Neural-network predictions for possibly hypothetical materials:

Task: estimate the ML-r2SCAN result for N2 S1 Ti2 (space group P63/mmc).
Answer: isotopically pure average lattice thermal conductivity at 300 K (r2SCAN, BTE) 16.3 W/(m K)

Q: What does ML-r2SCAN give for La3 Lu1 O6 (space group P213) (temperature: 300)?
A: The isotopically pure average lattice thermal conductivity at 300 K (r2SCAN, BTE) is 4.2 W/(m K).

Task: estimate the ML-r2SCAN result for As2 Cu5 O13 W1 (space group I-4m2) (for T = 300 K).
Answer: isotopically pure lattice thermal conductivity 1.56 W/(m K)

Q: What does ML-r2SCAN+rVV10 give for K1 Na4 Se12 Si4 Sm1 (space group P-1) (for T = 300 K)?
A: The isotopically pure lattice thermal conductivity is 0.38 W/(m K).

Task: estimate the ML-r2SCAN result for Ba7 O17 Te1 Ti3 (space group P21/c) (for T = 300 K).
Answer: isotopically pure lattice thermal conductivity 0.94 W/(m K)

Task: estimate the ML-r2SCAN result for ordered AgAl0.5Ga0.5TeSe (space group C2) (temperature: 300).
Answer: isotopically pure average lattice thermal conductivity at 300 K (r2SCAN, BTE) 0.71 W/(m K)

Task: estimate the ML-r2SCAN result for B1 N3 Sr3 (space group P4/mmm) (temperature: 300).
Answer: isotopically pure average lattice thermal conductivity at 300 K (r2SCAN, BTE) 5.1 W/(m K)

Task: estimate the ML-r2SCAN+rVV10 result for Ag2CdGeTe2S2 (space group C2) (temperature: 300).
Answer: isotopically pure average lattice thermal conductivity at 300 K (r2SCAN, BTE) 0.50 W/(m K)

Task: estimate the ML-r2SCAN result for Y6MoO12 (space group Pcca) (at 300 K).
Answer: isotopically pure lattice thermal conductivity 2.98 W/(m K)

Q: What does ML-r2SCAN give for Cu1 In1 S4 Zn2 (space group Pmn21)?
A: The isotopically pure average lattice thermal conductivity at 300 K (r2SCAN, BTE) is 12.6 W/(m K).

Task: estimate the ML-r2SCAN result for MgSi2O5 (space group P-1) (at 300 K).
Answer: isotopically pure lattice thermal conductivity 7.8 W/(m K)

Task: estimate the ML-r2SCAN result for Mg3Ta2O8 (space group C2/m).
Answer: isotopically pure average lattice thermal conductivity at 300 K (r2SCAN, BTE) 10.5 W/(m K)

Q: What does ML-r2SCAN give for H6C7 (space group I212121)?
A: The isotopically pure average lattice thermal conductivity at 300 K (r2SCAN, BTE) is 2.40 W/(m K).

Task: estimate the ML-r2SCAN result for O2 Sc2 Te1 (space group C2) (for T = 300 K).
Answer: isotopically pure lattice thermal conductivity 5.2 W/(m K)

Q: What does ML-r2SCAN give for Ta2FeRuAs2 (space group Pm) (temperature: 300)?
A: The isotopically pure average lattice thermal conductivity at 300 K (r2SCAN, BTE) is 20.5 W/(m K).

Q: What does ML-r2SCAN give for Gd1 O2 (space group C2/m) (for T = 300 K)?
A: The isotopically pure lattice thermal conductivity is 12.9 W/(m K).

Q: What does ML-r2SCAN give for Hg1 Nb1 O3 (space group I4122)?
A: The isotopically pure average lattice thermal conductivity at 300 K (r2SCAN, BTE) is 1.86 W/(m K).

Q: What does ML-r2SCAN+U+rVV10 give for At2 Br3 Cd1 Mn1 Rb1 (space group C2/c) (for T = 300 K)?
A: The isotopically pure lattice thermal conductivity is 0.37 W/(m K).

Q: What does ML-r2SCAN give for Mg2 S4 Si1 (space group Pnma)?
A: The isotopically pure average lattice thermal conductivity at 300 K (r2SCAN, BTE) is 4.9 W/(m K).

Q: What does ML-r2SCAN give for Sr4PdTi2O10 (space group Cmce) (at 300 K)?
A: The isotopically pure lattice thermal conductivity is 1.65 W/(m K).

Q: What does ML-r2SCAN give for K6MgCl8 (space group Fm-3m)?
A: The isotopically pure average lattice thermal conductivity at 300 K (r2SCAN, BTE) is 1.24 W/(m K).

Q: What does ML-r2SCAN give for C5H10N2O (space group Cc)?
A: The isotopically pure average lattice thermal conductivity at 300 K (r2SCAN, BTE) is 1.66 W/(m K).

Task: estimate the ML-r2SCAN+rVV10 result for Ag15 B3 Bi3 K1 Se17 (space group P21/m) (for T = 300 K).
Answer: isotopically pure lattice thermal conductivity 0.262 W/(m K)

Q: What does ML-r2SCAN give for SnZrSi3O9 (space group P-6c2) (at 300 K)?
A: The isotopically pure lattice thermal conductivity is 1.80 W/(m K).

Q: What does ML-r2SCAN+rVV10 give for O2 Re1 Se2 Tl1 (space group P-1) (temperature: 300)?
A: The isotopically pure average lattice thermal conductivity at 300 K (r2SCAN, BTE) is 0.65 W/(m K).

Q: What does ML-r2SCAN+rVV10 give for Se6 Sn8 Te3 Zn1 (space group P1) (temperature: 300)?
A: The isotopically pure average lattice thermal conductivity at 300 K (r2SCAN, BTE) is 0.87 W/(m K).

Task: estimate the ML-r2SCAN result for Li1 Lu1 Mg6 S8 (space group Immm).
Answer: isotopically pure average lattice thermal conductivity at 300 K (r2SCAN, BTE) 4.7 W/(m K)

Q: What does ML-r2SCAN give for N2 Te1 Th2 (space group P42/nmc) (for T = 300 K)?
A: The isotopically pure lattice thermal conductivity is 10.2 W/(m K).

Task: estimate the ML-r2SCAN result for Ba3 Cd2 O20 Ti10 (space group Pmn21) (temperature: 300).
Answer: isotopically pure average lattice thermal conductivity at 300 K (r2SCAN, BTE) 2.70 W/(m K)

Task: estimate the ML-r2SCAN result for Mg1 Si1 Sr1 (space group Pnma) (for T = 300 K).
Answer: isotopically pure lattice thermal conductivity 3.7 W/(m K)

Q: What does ML-r2SCAN+rVV10 give for MnScGaS4 (space group Pnma)?
A: The isotopically pure average lattice thermal conductivity at 300 K (r2SCAN, BTE) is 3.2 W/(m K).

Q: What does ML-r2SCAN give for K2SiH2F4 (space group C2/m) (at 300 K)?
A: The isotopically pure lattice thermal conductivity is 1.77 W/(m K).